Properties predicted by machine learning (not calculations):

ML-r2SCAN with HSE06 band edges predicts that Sn on O-terminated diamond(001) (remark: this method failed a lab check) has a barrier height ΦBn of 3.59 eV.

ML-r2SCAN with HSE06 band edges gives a film of Pt2Te3 on c-BN(110) (remark: this method failed a lab check) a barrier height ΦBn of 2.54 eV.

ML-r2SCAN with HSE06 band edges gives a film of LaPt5 on c-BN(110) (remark: this method failed a lab check) a barrier height ΦBn of 2.63 eV.

ML-r2SCAN with HSE06 band edges predicts that AgZn on Si(110) (remark: this method failed a lab check) has a barrier height ΦBn of 0.69 eV.

ML-r2SCAN with HSE06 band edges predicts that a film of Nb4N5 on Ge(001) (remark: this method failed a lab check) has a barrier height ΦBn of 0.73 eV.

ML-r2SCAN with HSE06 band edges gives CuAl on H-terminated diamond(001) (remark: this method failed a lab check) a barrier height ΦBn of 4.91 eV.

ML-r2SCAN with HSE06 band edges predicts that a film of YAu on 4H-SiC(0001) (remark: this method failed a lab check) has a barrier height ΦBn of 1.39 eV.

ML-r2SCAN with HSE06 band edges gives a film of Nb6C5 on Si(001) (remark: this method failed a lab check) a barrier height ΦBn of 0.33 eV.